## monoclinic HfSeS in #11
ML-r2SCAN+rVV10 results
average speed of sound: 2.13 km s⁻¹

## rhombohedral Li4YNp3S8 in #166
ML-r2SCAN shifted to the HSE06 gap results
refractive index for 589 nm light polarised normal to the c axis: 2.99

## orthorhombic BaGa6 in #63
ML-DFT (r2SCAN) results
bulk modulus (K): 57 GPa

## Sr6ZrO8 in Fm-3m
ML-GW (G0W0@r2SCAN) results
predicted Eg (with SOC): 6.04 eV

## cubic Ba2LuAsO6(110) in #225
ML-DFT (r2SCAN) results
occupied surface-state energy referenced to the valence band top: 0.512 eV

## tetragonal Ba2ZnSi2O7 in #113
ML-r2SCAN+U results
vibrational free energy at 100 K: 72.5 meV atom⁻¹

## orthorhombic InTa2Te4 in #44
ML-r2SCAN+rVV10 results
imaginary part of the dielectric constant due to interband transitions at 1.5 eV: 6.7

## hexagonal Ba2SrGa2Al3 in #194
ML-DFT (r2SCAN) results
smallest principal plasma frequency: 2.26 eV